Machine-learning estimates, not calculations

ML-HSE gives platinum substituting for silicon adjacent to interstitial cobalt (Pt_Si–Coᵢ) in 4H-carborundum (No. 186) a binding energy (positive if they attract) (Pt_Si(-2) + Co_i(0) → Pt_Si–Co_i(-2)) of 1.75 eV.
surrogate HSE gives zirconium interstitial migration in boron monoarsenide (BAs) (No. 216) (zinc-blende, +1 charge state) a migration barrier of 3.05 eV.
surrogate HSE predicts that a native gallium interstitial adjacent to interstitial manganese (Gaᵢ–Mnᵢ) in β-gallia (remark: shallow levels aren't counted) has a transition level above valence band (+3/+1) of 3.51 eV.
estimated HSE gives strontium substituting for hafnium adjacent to interstitial nickel (Sr_Hf–Niᵢ) in ferroelectric orthorhombic hafnium dioxide a binding energy (positive if they attract) (Fermi level at mid-gap) of 0.73 eV.
surrogate HSE gives N on O's site next to interstitial H in α-SnO (P4/nmm) a binding energy (positive if they attract) (N_O(-1) + H_i(+1) → N_O–H_i(0)) of 1 eV.
estimated HSE gives a substitutional bismuth impurity adjacent to interstitial copper (Bi_Si–Cuᵢ) in elemental silicon-I (remark: shallow levels aren't counted) a transition level above valence band (+2/+1) of 0.62 eV.
ML-HSE predicts that Ge on Al's site next to Sb on Al's site in wurtzite AlN (P63mc) (remark: shallow levels aren't counted) has a transition level above valence band (+3/+1) of 3 eV.
estimated r²SCAN predicts that Re migration by the vacancy mechanism in Al2O3 (R-3c) (corundum, on Al's site, paired with a vacancy of Al, charge -3) has a migration barrier of 2.79 eV.
estimated r²SCAN gives niobium interstitial migration in yttrium trifluoride (YF₃) (No. 62) (orthorhombic, +3 charge state) a migration barrier of 1.87 eV.
ML-estimated HSE predicts that N on O's site next to interstitial C in cubic Y2O3 (Ia-3) (remark: shallow levels aren't counted) has a transition level above valence band (+5/+3) of 0.29 eV.
ML-predicted HSE predicts that vanadium interstitial migration in zinc telluride (ZnTe) (No. 216) (zinc-blende, +2 charge state) has a migration barrier of 0.93 eV.
ML-estimated r²SCAN gives bismuth interstitial migration in scandium(III) oxide (Sc₂O₃) (No. 206) (bixbyite, +5 charge state) a migration barrier of 2.39 eV.
ML-predicted HSE predicts that Be on Zn's site next to Zr on Zn's site in wurtzite ZnO (P63mc) has a binding energy (positive if they attract) (Be_Zn(0) + Zr_Zn(+2) → Be_Zn–Zr_Zn(+2)) of 0.16 eV.
ML-HSE predicts that Fe on Ga's site next to interstitial Co in zinc-blende GaAs (F-43m) (remark: shallow levels aren't counted) has a transition level above valence band (+1/0) of 0.13 eV.
surrogate HSE predicts that Ta on Ti's site next to interstitial C in rutile TiO2 (P42/mnm) (remark: shallow levels aren't counted) has a transition level above valence band (+5/+3) of 2.17 eV.
ML-estimated HSE predicts that magnesium substituting for silicon adjacent to an oxygen-site vacancy (Mg_Si–V_O) in disilicon dinitride oxide (Si₂N₂O) (No. 36) has a binding energy (positive if they attract) (Mg_Si(0) + v_O(0) → Mg_Si–v_O(0)) of 4.01 eV.
ML-estimated r²SCAN predicts that Ge migration by the vacancy mechanism in NiSi (Pnma) (orthorhombic, on Si's site, paired with a vacancy of Si) has a migration barrier of 1.61 eV.
estimated r²SCAN gives vanadium migration by the interstitial mechanism in La2O3 (P-3m1) (hexagonal, charge +3) a migration barrier of 1.55 eV.
surrogate r²SCAN gives selenium interstitial migration in SiGe (No. 216) (ordered zinc-blende, neutral) a migration barrier of 1.44 eV.
ML-estimated r²SCAN gives aluminum interstitial migration in zinc(II) sulfide (ZnS) (No. 216) (zinc-blende, +3 charge state) a migration barrier of 1.53 eV.
ML-predicted HSE gives N on O's site next to S on O's site in monoclinic ZrO2 (P21/c) (remark: shallow levels aren't counted) a transition level above valence band (+5/+3) of 1.32 eV.
surrogate HSE predicts that W on Zr's site next to interstitial Cu in HfZrO4 (Pc) (an ordered alloy) has a binding energy (positive if they attract) (between neutral defects) of 0.91 eV.
ML-estimated r²SCAN gives Ga migration by the interstitial mechanism in Cu2O (Pn-3m) (cuprite, charge +3) a migration barrier of 0.64 eV.
ML-predicted HSE predicts that lanthanum substituting for hafnium adjacent to a hafnium-site vacancy (La_Hf–V_Hf) in hafnon (hafnium orthosilicate) has a binding energy (positive if they attract) (between neutral defects) of 1.35 eV.